Estimates for ideal, clean interfaces

Crystal  Theory  Remark  Work of separation [J m-2]
In(001) on LaMg3(100)  ML-predicted r2SCAN+rVV10  -  1.87
Nb(100) on Cr5B3(001)  ML-predicted r2SCAN+rVV10  -  4.96
Pt3Ge2(100) on TbHg(110)  ML-predicted r2SCAN+rVV10  -  3.19
TiS3(001) on SrGeTeO6(0001)  ML-predicted r2SCAN+rVV10  -  0.36
PtAs2(100) on MgSiAs2(101)  ML-predicted r2SCAN+rVV10  -  1.13
NbRh3(100) on V8N(100)  ML-predicted r2SCAN+rVV10  -  5.59
Ag(111) in contact with anti-anatase-type Mo2N(001)  ML-predicted r2SCAN+rVV10  this method has passed no lab check, and failed one on pairs that react  2.26
AgInO2(01-12) on RbCaF3(100)  ML-predicted r2SCAN+rVV10  -  0.94
Er(0001) on TiSi2(001) (Fddd)  ML-predicted r2SCAN+rVV10  -  3.1
α-W(100) on RbLuS2(10-11)  ML-predicted r2SCAN+rVV10  this method failed a lab check: work of separation  1.17
Ccce AuSn4(001) on Pnma BaH2(001)  ML-predicted r2SCAN+rVV10  this method failed a lab check: work of separation  0.81
I4/mcm CoSn2(101) on Cmmm Nb5B6(010)  ML-predicted r2SCAN+rVV10  -  3.33
CaBr2(100) on La2Si2O7(100)  ML-predicted r2SCAN+rVV10  -  0.7
Na(110) on CaPtO3(110)  ML-predicted r2SCAN+rVV10  this method failed a lab check: work of separation  2.67
FeSe2(001) on TlAgTe(101)  ML-predicted r2SCAN+rVV10  -  0.76
PtSn2(110) on CaGa2As2(10-14)  ML-predicted r2SCAN+rVV10  this method failed a lab check: work of separation  0.87